Estimated by a model fitted to DFT

When the P4/mmm MnPt(110)/I4/mmm MoSi₂(001) interface is calculated with ML-estimated r2SCAN+rVV10, the work of separation is 3.4 J/m².

When the C2/m TaSb₂(001)/Fm3̄m LuS(100) interface is calculated with ML-estimated r2SCAN+rVV10, the work of separation is 1.8 J/m².

When the Cmcm ZrGe₂(010)/Pnma IrGe(001) interface is calculated with ML-estimated r2SCAN+rVV10, the work of separation is 2.9 J/m².

When the C2/m Pt₃Si(101̄)/P6₃/mmc Mg(0001) interface is calculated with ML-estimated r2SCAN+rVV10, the work of separation is 3 J/m².

We ran ML-estimated r2SCAN+rVV10 on the Cmmm BiTi₈O₇(010)/Pbca ZnSb(010) interface (remark: this method failed a lab check: work of separation) and found that its work of separation is 1.2 J/m².

When Al(111) deposited on B-terminated Ta₂B(001) is calculated with ML-estimated r2SCAN+rVV10 (remark: this method has passed no lab check, and failed one on pairs that react), the work of separation is 3.1 J/m².

We ran ML-estimated r2SCAN+rVV10 on the Cmce CoGe₂(201)/Fd3̄m LaRh₂(100) interface and found that its work of separation is 3.1 J/m².

We ran ML-estimated r2SCAN+rVV10 on the C2/m AlWO₄(201̄)/I4̄2d AgAlSe₂(101) interface and found that its work of separation is 1 J/m².

We ran ML-estimated r2SCAN+rVV10 on the I4/mcm Ta₅Ge₃(110)/P4/nmm HfSiS(001) interface and found that its work of separation is 2 J/m².

We ran ML-estimated r2SCAN+rVV10 on the Pm3̄m Ni₃Ge(110)/P3̄m1 PtS₂(0001) interface (remark: this method failed a lab check: work of separation) and found that its work of separation is 2.2 J/m².

When the P4/mmm MnIr(112)/Pm3̄m SrTiO₃(100) interface is calculated with ML-estimated r2SCAN+rVV10 (remark: this method failed a lab check: work of separation), the work of separation is 1.9 J/m².

We ran ML-estimated r2SCAN+rVV10 on the P3̄1m Ta₂N(101̄0)/Pm3̄m FeNi₃(110) interface and found that its work of separation is 4.2 J/m².

When the P6₃/mmc Mg(101̄0)/Fd3̄m LaRh₂(111) interface is calculated with ML-estimated r2SCAN+rVV10, the work of separation is 2.2 J/m².

When the Pmn2₁ Cu₂MgSiS₄(010)/Fm3̄m CaO(100) interface is calculated with ML-estimated r2SCAN+rVV10, the work of separation is 0.4 J/m².

When P63/mmc MoSe2(0001) on Cmc21 Ge2ON2(100) is calculated with ML-estimated r2SCAN+rVV10, the work of separation is 0.4 J/m².

We ran ML-estimated r2SCAN+rVV10 on the R3̄m Bi₃Se₄(0001)/Pm3̄m PrMg(100) interface and found that its work of separation is 2.7 J/m².